Estimates for ideal, clean interfaces

{"formula": "Nb (110) on a VIr3 (111) substrate", "xc": "ML-r²SCAN+rVV10", "separation work [J m⁻²]": 5.4}
{"formula": "BaPd (010) on a Ta2AlC (0001) substrate", "xc": "ML-r²SCAN+rVV10", "separation work [J m⁻²]": 1.5}
{"formula": "Ibam V6Si5(010) on P6422 TaSi2(10-11)", "xc": "ML-r²SCAN+rVV10", "separation work [J m⁻²]": 4}
{"formula": "P63/mmc Ti2AlC(0001) on I-42m NiSi3P4(102)", "xc": "ML-r²SCAN+rVV10", "remark": "this method failed a lab check: work of separation", "separation work [J m⁻²]": 3.7}
{"formula": "Ir (111) on a TiSi (210) substrate", "xc": "ML-r²SCAN+rVV10", "separation work [J m⁻²]": 4.8}
{"formula": "InGaAs2 (100) [zincblende (110)] on a SrHfO3 (001) substrate", "xc": "ML-r²SCAN+rVV10", "separation work [J m⁻²]": 1.3}
{"formula": "Cu2ZnSnS4 (100) on a NaLuS2 (10-14) substrate", "xc": "ML-r²SCAN+rVV10", "separation work [J m⁻²]": 0.4}
{"formula": "Fe3Al (110) on a Li2Te (111) substrate", "xc": "ML-r²SCAN+rVV10", "remark": "this method failed a lab check: work of separation", "separation work [J m⁻²]": 0.8}
{"formula": "Pm-3m NdZn(110) on Fm-3m ScS(100)", "xc": "ML-r²SCAN+rVV10", "separation work [J m⁻²]": 1.2}
{"formula": "TaP (101) on a K2PtCl6 (111) substrate", "xc": "ML-r²SCAN+rVV10", "remark": "this method failed a lab check: work of separation", "separation work [J m⁻²]": 1}
{"formula": "SmRh (111) on a Mg2V2O7 (001) substrate", "xc": "ML-r²SCAN+rVV10", "remark": "this method failed a lab check: work of separation", "separation work [J m⁻²]": 1.9}
{"formula": "Nb3Te4 (10-10) on a SrZn2As2 (0001) substrate", "xc": "ML-r²SCAN+rVV10", "remark": "this method failed a lab check: work of separation", "separation work [J m⁻²]": 0.9}